Estimated by a model fitted to DFT

| Crystal | Space group | Case | Functional | Remark | Result |
|---|---|---|---|---|---|
| monoclinic HfO<sub>2</sub> | - | interstitial H paired with Hf-site Zr (H<sub>i</sub>–Zr<sub>Hf</sub>) | ML-HSE06 | shallow levels aren't counted | (+/−) level relative to the valence band maximum 4 eV |
| diamond cubic Si | - | interstitial O paired with a substitutional Pd atom (O<sub>i</sub>–Pd<sub>Si</sub>) | surrogate HSE06 | - | complex binding energy for Fermi level at the conduction band minimum (energy released on pairing) 0.48 eV |
| 4H-SiC | - | Si-site Sb paired with C-site Pd (SbSi–PdC) | ML-predicted HSE06 | - | complex binding energy for Pd<sub>C</sub>[2−] + Sb<sub>Si</sub>[+] -> (Pd<sub>C</sub>-Sb<sub>Si</sub>)[−] (energy released on pairing) 1.35 eV |
| 2H-AlN | - | interstitial Cl paired with Al-site Sc (Cl<sub>i</sub>–Sc<sub>Al</sub>) | ML-HSE06 | shallow levels aren't counted | (0/−) level relative to the valence band maximum 3.17 eV |
| Al2O3 | R-3c | Sb migration by the interstitial mechanism, corundum, charge +1 | ML-r2SCAN | - | migration barrier 2.26 eV |
| monoclinic ZrO<sub>2</sub> | - | interstitial Mn paired with Zr-site Na (Mn<sub>i</sub>–Na<sub>Zr</sub>) | ML-estimated HSE06 | shallow levels aren't counted | (2+/+) level relative to the valence band maximum 0.81 eV |
| β-Ga2O3 | C2/m | C on Ga's site next to C on O's site | surrogate HSE06 | - | complex binding energy for neutral defects (energy released on pairing) 3.08 eV |